formula	functional	remark	unrelaxed work of adhesion [J m-2]
Ni3Ti on amorphous HfO2	ML-r2SCAN meta-GGA	a learned potential made the glass	2.74
largely disordered PdY in contact with zirconia	ML-r2SCAN meta-GGA	a learned potential made the glass	4.20
Ir3Zn on amorphous HfO2	ML-r2SCAN meta-GGA	a learned potential made the glass	1.79
crystalline NbW on amorphous ZrO2 with 7 O/nm² between them	ML-r2SCAN meta-GGA	a learned potential made the glass	3.08
crystalline RuTa in contact with hafnium oxide, interfacial oxygen 7 nm⁻²	ML-r2SCAN meta-GGA	a learned potential made the glass	2.91
largely disordered CaCd in contact with zirconia	ML-r2SCAN meta-GGA	a learned potential made the glass	3.20
Ti₃Ru in contact with silica	ML-r2SCAN meta-GGA	a learned potential made the glass	3.02
IrNi in contact with silica	ML-r2SCAN meta-GGA	a learned potential made the glass	0.70
largely disordered MgRu on amorphous ZrO2	ML-r2SCAN meta-GGA	a learned potential made the glass	3.68
VBe on amorphous Al2O3	ML-r2SCAN meta-GGA	a learned potential made the glass	2.71
crystalline RuC on amorphous ZrO2 with 2 O/nm² between them	ML-r2SCAN meta-GGA	a learned potential made the glass	2.79
ScCd in contact with alumina	ML-r2SCAN meta-GGA	a learned potential made the glass	2.61